Q: What does ML-RPBE give for the (110) Cu9Al4 surface [P-43m]?
A: The DFT (RPBE) adsorption energy for O* is -0.68 eV.